PdPtCuAu (space group P4mm) | ML-r2SCAN | shear modulus: 48 GPa
Ti6InGa (space group P-6m2) | ML-r2SCAN | shear modulus: 51 GPa
La3BiSb2 (space group Immm) | ML-r2SCAN+rVV10 | shear modulus: 33 GPa
Mg7Mn (space group P-6m2) | ML-LDA | shear modulus: 24 GPa
(C6H6O2)(C10H2Mo4) (space group Pm) | ML-r2SCAN+rVV10 | shear modulus: 23 GPa
CsCu6 (space group P-3m1) | ML-r2SCAN | shear modulus: 17 GPa
La4AlZn4Ga3Ge8 (space group Cmc21) | ML-r2SCAN | shear modulus: 41 GPa
Na4HfSe4 (space group C2/c) | ML-r2SCAN+rVV10 | shear modulus: 10 GPa
W4FeIr3 (space group Pmm2) | ML-r2SCAN | shear modulus: 152 GPa
MnCu7 (space group I4/mmm) | ML-r2SCAN | shear modulus: 56 GPa
Sr8Zn2Se4S9 (space group I41md) | ML-r2SCAN | shear modulus: 26 GPa
ScMnFe4S2 (space group P4/mmm) | ML-r2SCAN | shear modulus: 47 GPa
Ni3NbO6 (space group P21/c) | ML-r2SCAN+U | shear modulus: 80 GPa
Sn3(BO3)4 (space group I-43d) | ML-r2SCAN | shear modulus: 14 GPa
CaSc3Co8 (space group R3m) | ML-r2SCAN | shear modulus: 33 GPa
MgGa (space group Pm-3m) | ML-r2SCAN | shear modulus: 19 GPa
Cs2Sr3Cd2Ag2O7 (space group P21/c) | ML-r2SCAN | shear modulus: 25 GPa
LaYSb2 (space group R-3m) | ML-r2SCAN+rVV10 | shear modulus: 36 GPa
LuMn2B2 (space group I4/mmm) | ML-r2SCAN | shear modulus: 109 GPa
MgCoTeO6 (space group P-31c) | ML-r2SCAN+U+rVV10 | shear modulus: 76 GPa
C16H12Mn3N2O16 (space group P-1) | ML-r2SCAN | shear modulus: 16 GPa
ZnGa3Co3Ru3Pt5 (space group Pm) | ML-r2SCAN | shear modulus: 79 GPa
La2HgBi4 (space group P4/mbm) | ML-r2SCAN+rVV10 | shear modulus: 23 GPa
La2Bi2B6WO19 (space group P-1) | ML-r2SCAN | shear modulus: 45 GPa